Estimated by a model fitted to DFT

a Si (100)/Cu₂HgGeS₄ (001) junction was studied in ML-predicted r2SCAN+rVV10, where its W_sep equals 1.25 J/m². a bcc W (110)/Hf₅Ge₃ (101̄0) junction was studied in ML-predicted r2SCAN+rVV10, where its W_sep equals 5.23 J/m². Within ML-predicted r2SCAN+rVV10, a GaP (100)/Cs₂S (100) junction is found to have a W_sep of 0.75 J/m². Within ML-predicted r2SCAN+rVV10, Pm-3m SrMg(100) on Fd-3m Si(110) (remark: this method failed a lab check: work of separation) is found to have a W_sep of 2.32 J/m². a PtSi (011)/FePt (101) junction was studied in ML-predicted r2SCAN+rVV10, where its W_sep equals 2.92 J/m². a tetragonal HfO₂ (101)/TbPO₄ (100) junction was studied in ML-predicted r2SCAN+rVV10, where its W_sep equals 1.57 J/m². Pm-3m ScPt3(111) on P63/mmc RhTe(10-10) was studied in ML-predicted r2SCAN+rVV10, where its W_sep equals 1.95 J/m². Fm-3m CoSi2(111) on P4/mmm CuAu(001) was studied in ML-predicted r2SCAN+rVV10, where its W_sep equals 3.25 J/m². a La₂O₂Te (103)/Tb₂O₂Te (103) junction was studied in ML-predicted r2SCAN+rVV10, where its W_sep equals 1.51 J/m². Fm-3m TbTe(100) on Fm-3m NaBr(100) was studied in ML-predicted r2SCAN+rVV10 (remark: this method failed a lab check: work of separation), where its W_sep equals 0.5 J/m². Within ML-predicted r2SCAN+rVV10, an Ag (111)/NbIr₃ (111) junction is found to have a W_sep of 3.37 J/m². Within ML-predicted r2SCAN+rVV10, a BiOI (001)/Sr₃Sn₂O₇ (100) junction is found to have a W_sep of 0.35 J/m². a Si (100)/MgGeAs₂ (001) junction was studied in ML-predicted r2SCAN+rVV10, where its W_sep equals 1.64 J/m². Within ML-predicted r2SCAN+rVV10, Ca (001) bonded to zabuyelite-type Li₂CO₃ (001) (remark: this method failed a lab check: a work of adhesion's change between two substrates) is found to have a W_sep of 0.62 J/m². Within ML-predicted r2SCAN+rVV10, a BaCeO₃ (001)/Mg₂Si (110) junction is found to have a W_sep of 1.75 J/m². Fm-3m Pd(110) on P63/mmc Os(10-11) was studied in ML-predicted r2SCAN+rVV10, where its W_sep equals 4.73 J/m². Within ML-predicted r2SCAN+rVV10, Pm-3m RuAl(100) on Pnnm RuSb2(110) (remark: this method failed a lab check: work of separation) is found to have a W_sep of 3.65 J/m². Within ML-predicted r2SCAN+rVV10, a monoclinic MoO₂ (010)/Al (100) junction is found to have a W_sep of 2.51 J/m². Within ML-predicted r2SCAN+rVV10, a RuAl (100)/cubic ZnS (110) junction (remark: this method failed a lab check: work of separation) is found to have a W_sep of 2.71 J/m². Within ML-predicted r2SCAN+rVV10, a Pt₂Si (112)/TbAs (100) junction is found to have a W_sep of 1.85 J/m². a Cu₃Al (100)/SiS₂ (110) junction was studied in ML-predicted r2SCAN+rVV10 (remark: this method failed a lab check: work of separation), where its W_sep equals 0.27 J/m². Fm-3m HfN(100) on Pm-3m SrTl(110) was studied in ML-predicted r2SCAN+rVV10, where its W_sep equals 1.26 J/m². a Co₂FeGa (100)/BaHBr (001) junction was studied in ML-predicted r2SCAN+rVV10 (remark: this method failed a lab check: work of separation), where its W_sep equals 0.57 J/m². Within ML-predicted r2SCAN+rVV10, a Hf₅Al₃N (101̄0)/Mg (0001) junction is found to have a W_sep of 1.91 J/m². Within ML-predicted r2SCAN+rVV10, a LaCd (110)/NdS (100) junction is found to have a W_sep of 1.13 J/m². Fm-3m Ir(100) on Pm-3m PrHg(111) was studied in ML-predicted r2SCAN+rVV10, where its W_sep equals 4.06 J/m². a Cs₂GeF₆ (110)/In₄Te₃ (010) junction was studied in ML-predicted r2SCAN+rVV10, where its W_sep equals 0.19 J/m². Within ML-predicted r2SCAN+rVV10, a Ta₂Se (001)/HfB₁₂ (100) junction is found to have a W_sep of 0.68 J/m². a Mo₃B₂ (100)/Hf₃Si₂ (111) junction was studied in ML-predicted r2SCAN+rVV10, where its W_sep equals 4.52 J/m². Within ML-predicted r2SCAN+rVV10, a hexagonal Co (101̄0)/LaRu₂ (111) junction is found to have a W_sep of 2.99 J/m². a K (110)/TeO₃ (011̄2) junction was studied in ML-predicted r2SCAN+rVV10 (remark: this method failed a lab check: work of separation), where its W_sep equals 2.94 J/m². a Nb₂O₅ (100)/BiNbO₄ (010) junction was studied in ML-predicted r2SCAN+rVV10, where its W_sep equals 0.87 J/m².